Surrogate-model predictions for possibly hypothetical materials (not calculations).

When Cs₃Rb₃VSe₅S₁₄ (space group C222₁, No. 20) is calculated with ML-r²SCAN+rVV10, the vibrational Helmholtz free energy at 600 K is -185 meV per atom.
We ran ML-r²SCAN+rVV10 on Ga₂GeCl₈ (space group C2/m, No. 12) and found that its vibrational Helmholtz free energy at 600 K is -186 meV per atom.
We ran ML-DFT-r2SCAN on Ba9Al5Sb2P9 (space group R32) and found that its vibrational Helmholtz free energy at 600 K is -167 meV per atom.
When Cs₈Ac₇LaZn₈Te₂₄ (space group Cmcm, No. 63) is calculated with ML-r²SCAN+rVV10, the vibrational Helmholtz free energy at 600 K is -261 meV per atom.
When CsCaP₃O₉ (space group Pnma, No. 62) is calculated with ML-DFT-r2SCAN, the vibrational Helmholtz free energy at 600 K is -27 meV per atom.
We ran ML-DFT-r2SCAN on BaTa₂O₆ (space group Pm, No. 6) and found that its vibrational Helmholtz free energy at 600 K is -65 meV per atom.
When Be₂MnSc₂S₆ (space group C2/m, No. 12) is calculated with ML-DFT-r2SCAN, the vibrational Helmholtz free energy at 600 K is -88 meV per atom.
We ran ML-r²SCAN+rVV10 on TlLuS₂ (space group Pna2₁, No. 33) and found that its vibrational Helmholtz free energy at 600 K is -207 meV per atom.
We ran ML-r²SCAN+U on Fe₄GeO₈ (space group C2/m, No. 12) and found that its vibrational Helmholtz free energy at 600 K is -26 meV per atom.
We ran ML-r²SCAN+rVV10 on CsCeZnTe3 (space group C2) and found that its vibrational Helmholtz free energy at 600 K is -254 meV per atom.
When FeF₃ (space group P312, No. 149) is calculated with ML-r²SCAN+U+rVV10, the vibrational Helmholtz free energy at 600 K is -72 meV per atom.
When Ba₂PdPtO₆ (space group P-3m1, No. 164) is calculated with ML-DFT-r2SCAN, the vibrational Helmholtz free energy at 600 K is -78 meV per atom.
When Na₃Li₃La₂F₁₂ (space group R-3, No. 148) is calculated with ML-DFT-r2SCAN, the vibrational Helmholtz free energy at 600 K is -100 meV per atom.
We ran ML-DFT-r2SCAN on NiCu₃ (space group Pm-3m, No. 221) and found that its vibrational Helmholtz free energy at 600 K is -133 meV per atom.
When Sm₃CuSnS₇ (space group P-1, No. 2) is calculated with ML-r²SCAN+rVV10, the vibrational Helmholtz free energy at 600 K is -148 meV per atom.
When MgZnSe₂ (space group Pmc2₁, No. 26) is calculated with ML-DFT-r2SCAN, the vibrational Helmholtz free energy at 600 K is -162 meV per atom.
We ran ML-r²SCAN+U on Y₅W₂O₁₂ (space group Pmn2₁, No. 31) and found that its vibrational Helmholtz free energy at 600 K is -52 meV per atom.
We ran ML-r²SCAN+rVV10 on TaOI₂ (space group C2/m, No. 12) and found that its vibrational Helmholtz free energy at 600 K is -165 meV per atom.
We ran ML-DFT-r2SCAN on NaBa₂IO₆ (space group P6₃, No. 173) and found that its vibrational Helmholtz free energy at 600 K is -83 meV per atom.
We ran ML-DFT-r2SCAN on Sr₃Fe₂MoO₉ (space group P-3m1, No. 164) and found that its vibrational Helmholtz free energy at 600 K is -71 meV per atom.
We ran ML-r²SCAN+rVV10 on LaSeS (space group P63mc) and found that its vibrational Helmholtz free energy at 600 K is -185 meV per atom.
When Nb₂Co₃O₈ (space group P4bm, No. 100) is calculated with ML-r²SCAN+U, the vibrational Helmholtz free energy at 600 K is -48 meV per atom.
We ran ML-DFT-r2SCAN on BaRu2Ge2 (space group I4/mmm) and found that its vibrational Helmholtz free energy at 600 K is -167 meV per atom.
When Cu₂Ge₃O₈ (space group C2/m, No. 12) is calculated with ML-DFT-r2SCAN, the vibrational Helmholtz free energy at 600 K is -22 meV per atom.
When Ba₂PbOS₃ (space group Immm, No. 71) is calculated with ML-DFT-r2SCAN, the vibrational Helmholtz free energy at 600 K is -179 meV per atom.
When Ba₂YSbO₆ (space group P4₂/mcm, No. 132) is calculated with ML-DFT-r2SCAN, the vibrational Helmholtz free energy at 600 K is -86 meV per atom.
When Ra₄Mn₃O₁₀ (space group Cmce, No. 64) is calculated with ML-r²SCAN+U, the vibrational Helmholtz free energy at 600 K is -80 meV per atom.
When Ag3Hg2Al3Te8 (space group P-4) is calculated with ML-r²SCAN+rVV10, the vibrational Helmholtz free energy at 600 K is -228 meV per atom.
When Y2Hf2O5Te2 (space group P1) is calculated with ML-r²SCAN+rVV10, the vibrational Helmholtz free energy at 600 K is -101 meV per atom.
We ran ML-r²SCAN+U on ZnMnW₂O₆ (space group P2₁, No. 4) and found that its vibrational Helmholtz free energy at 600 K is -56 meV per atom.
We ran ML-DFT-r2SCAN on RhSi2O(AsO4)3 (space group P321) and found that its vibrational Helmholtz free energy at 600 K is -10 meV per atom.
We ran ML-DFT-r2SCAN on RuFeB₂ (space group Amm2, No. 38) and found that its vibrational Helmholtz free energy at 600 K is -27 meV per atom.